Estimated by a model fitted to DFT

## hexagonal BeO (space group No. 186), diffusion of interstitial Ti, wurtzite, q = 0
surrogate r²SCAN results
migration barrier: 1.18 eV

## rhombohedral LiTaO3 (space group No. 161), diffusion of interstitial Cu, rhombohedral, q = 0
ML-r²SCAN results
migration barrier: 0.84 eV

## HfSiO4 (space group I41/amd), C migration by the interstitial mechanism, zircon-type, charge 0
ML-estimated HSE results
migration barrier: 1.89 eV

## GaAs (space group F-43m), Cr migration by the interstitial mechanism, zinc-blende, charge +2
surrogate HSE results
migration barrier: 0.77 eV

## monoclinic Ga2O3 (space group No. 12), diffusion of interstitial Lu, β-phase, q = +3
estimated r²SCAN results
migration barrier: 1.27 eV

## CdTe (space group F-43m), Ti migration by the vacancy mechanism, zinc-blende, on Cd's site, paired with a vacancy of Cd, charge -2
ML-estimated HSE results
migration barrier: 1.54 eV

## ZnTe, diffusion of Zn-site W via Zn vacancies, q = 0
surrogate r²SCAN results
migration barrier: 1.79 eV

## Nb (space group Im-3m), Ag migration by the vacancy mechanism, bcc, on Nb's site, paired with a vacancy of Nb
estimated r²SCAN results
migration barrier: 1.06 eV

## Si, diffusion of interstitial Co, q = +3
ML-estimated HSE results
migration barrier: 1.04 eV

## ZrO2 (space group P21/c), Al migration by the interstitial mechanism, monoclinic, charge +3
surrogate r²SCAN results
migration barrier: 2.19 eV

## cubic SiC (space group No. 216), diffusion of interstitial O, 3C, q = -2
estimated r²SCAN results
migration barrier: 2.9 eV

## tetragonal SnO (space group No. 129), diffusion of interstitial Ge, tetragonal, q = 0
ML-r²SCAN results
migration barrier: 0.75 eV